{"compound": "SrN6(001) (Fddd) on a CuInS2(101) (I-42d) substrate", "method": "ML-r2SCAN+rVV10 with HSE06 band edges", "VBO (SrN6 relative to CuInS2) [eV]": -2.1}
{"compound": "NaBPO4F", "space_group": "Cc, monoclinic", "method": "ML-DFT-r2SCAN", "εs": 5.5}
{"compound": "Ca4O3Se", "space_group": "I-42m", "method": "ML-DFT-r2SCAN", "ion-clamped dielectric constant (r²SCAN)": 3.6}
{"compound": "AgInS2(103) (I-42d) on a Rb3AuO(110) (Pm-3m) substrate, fit 2", "method": "ML-r2SCAN+rVV10 with HSE06 band edges", "VBO (AgInS2 relative to Rb3AuO) [eV]": -0.8}
{"compound": "SnTe", "space_group": "Ama2", "system": "(100) surface", "method": "ML-r2SCAN+rVV10", "VBM depth below vacuum [eV]": 4.4}
{"compound": "BaInNbO5", "space_group": "C2/c", "method": "ML-DD-r2SCANH with spin-orbit coupling", "predicted band gap [eV]": 5.0}
{"compound": "Pd(111)/anti-anatase-type Mo2N(001)", "method": "ML-r2SCAN+rVV10", "remark": "this method failed a lab check", "W_sep [J/m2]": 3.7}
{"compound": "amorphous Zr81Al19 oxynitride with 28% N", "method": "ML-r2SCAN+rVV10", "remark": "a learned potential made the glass", "ΔEf [eV per atom]": -3.0}
{"compound": "K2ZrSe3", "space_group": "P-1", "method": "ML-r2SCAN+rVV10", "mean κ_lat at 300 K with no phonon–isotope scattering (r2SCAN phonon BTE) [W/(m·K)]": 0.8}
{"compound": "Ag2Se (silver selenide)", "space_group": "P-1, triclinic", "method": "ML-DFT-HSE06", "predicted band gap [eV]": 0.3}
{"compound": "Au(111)/berlinite-type GaPO4(01−12)", "method": "ML-r2SCAN+rVV10 with HSE06 band edges", "n-type Schottky barrier [eV]": 2.8}
{"compound": "MnZrSi2", "space_group": "Immm, orthorhombic", "method": "ML-DFT (LDA)", "modulus of elasticity in shear [GPa]": 120}
{"compound": "In0.5625Ga0.4375As0.9375P0.0625–GaAs0.375Sb0.625 heterointerface grown on InP(001)", "method": "ML-HSE06+SOC", "remark": "this method failed a lab check", "VBO (In0.5625Ga0.4375As0.9375P0.0625 relative to GaAs0.375Sb0.625) [eV]": -0.5}
{"compound": "Cu2Cd(PO4)(OH)3·2H2O", "space_group": "P21/c", "method": "ML-r2SCAN+U", "formation energy [eV per atom]": -1.4}
{"compound": "Sr2Cu5Ge2Sb9", "space_group": "C2/m", "system": "(10-1) surface", "method": "ML-r2SCAN+rVV10", "work function Φ [eV]": 4.3}
{"compound": "B2O3 (boron oxide)", "space_group": "Pnma, orthorhombic", "system": "(0 0 1) face", "method": "ML-DFT-r2SCAN", "VBM depth below vacuum [eV]": 8.3}
{"compound": "CuAu(101) on LaGaO3(120) (orthorhombic perovskite structure)", "method": "ML-r2SCAN+rVV10", "remark": "this method failed a lab check", "W_sep [J/m2]": 1.0}
{"compound": "AgCuZnSiTe4", "space_group": "I-4", "system": "V on Zn's site, in the growth that favours it most", "method": "ML-r2SCAN+rVV10 with HSE06 band edges", "remark": "further charges may be stable", "formation energy with the Fermi level at midgap [eV]": 1.2}
{"compound": "Ba3SnO(100) (Pm-3m)/S(10-10) (P3121) Schottky contact", "method": "ML-r2SCAN+rVV10 with HSE06 band edges", "remark": "this method failed a lab check", "n-type Schottky barrier [eV]": 1.1}
{"compound": "Fe3CdGe2O8", "space_group": "Pmn21, orthorhombic", "method": "ML-r2SCAN+U", "formation energy [eV per atom]": -1.7}
{"compound": "GaAs0.375P0.625–Al0.375Ga0.625As heterointerface grown on InP(110)", "method": "ML-HSE06+SOC", "remark": "this method failed a lab check", "CBO (Al0.375Ga0.625As relative to GaAs0.375P0.625) [eV]": 0.2}
{"compound": "Sn3SiO8", "space_group": "I-42m, tetragonal", "system": "O vacancy (VO)", "method": "ML-r2SCAN with HSE06 band edges", "remark": "further charges may be stable", "transition level ε(-/0) measured from the VBM [eV]": 3.5}
{"compound": "Sn2RuFeRh", "space_group": "I-4m2, tetragonal", "method": "ML-DFT-r2SCAN", "free-carrier plasma frequency [eV]": 3.3}
{"compound": "PtSbI", "space_group": "P42/mmc, tetragonal", "method": "ML-r2SCAN+rVV10", "predicted band gap [eV]": 0.0}